At the ML-r²SCAN level, tetragonal Pd3NiY4 [P4/mmm] shows a formation enthalpy of -0.74 eV per atom.

At the ML-r²SCAN+U level, a (21-31)-oriented surface of rhombohedral calcium zirconium hexafluoride (CaZrF6) [R-3] (from the bulk band edges) shows an ionization potential (IP) of 10.38 eV.

According to ML-r²SCAN+rVV10, hexagonal In2Li22SiP20 [P-6] has an incompressibility of 46.9 GPa.

According to ML-r²SCAN and r²SCAN+rVV10, monoclinic InKP [C2/m] has a high-frequency dielectric constant of 7.55.

At the ML-r²SCAN+rVV10 level, monolayer ZrS3 supported on PdTe2 shows a rigid work of separation of 0.29 J/m².

At the ML-r²SCAN level, monoclinic AgRh2Mg8 [C2/m] shows a room-temperature resistivity of 13.3 μΩ·cm.

According to ML-r²SCAN+rVV10, orthorhombic Ga4MgSrI8 [Imma] has a hole mass of 0.88 m0.

At the ML-r²SCAN level, cubic Ca3SbS4 [Pm-3m] shows a formation enthalpy of -1.81 eV per atom.

At the ML-r²SCAN level, the interface between crystalline Ti3AlN4 and amorphous HfO2, interfacial oxygen 4.5 nm⁻² (remark: a learned potential made the glass) shows an unrelaxed work of adhesion of 5.17 J/m².

At the ML-r²SCAN level, Sc10ZrO2N10 [C2/m] shows a shear elastic modulus of 158 GPa.

According to ML-r²SCAN, the neutral phosphorus vacancy in cubic Hf12Cu3P3Ir2N2 [F-43m] (μ_P at the P-rich limit) has a formation energy of 4.10 eV.

According to ML-r²SCAN, the Ge_Zr–Zr_Ge double antisite in orthorhombic zirconium orthogermanate (ZrGeO4) [Cmmm] (charge: 0) has a formation energy of a pair of neighbouring anti-site defects of 0.00 eV.

According to ML-r²SCAN, a (110)-oriented surface of tetragonal GaTe2Mo3Rh6 [I4/mmm] has a workfunction of 4.41 eV.

At the ML-r²SCAN+rVV10 with HSE06 band edges level, monolayer ZrS2 on TiN(110) (remark: this method failed a lab check) shows an electron barrier height of 0.32 eV.

According to ML-r²SCAN, hexagonal Sn2In3IrCa3 [P-62m] has an incompressibility of 59 GPa.

According to ML-HSE06, triclinic Ti6LaBi7O24 [P1] has an estimated energy gap of 3.68 eV.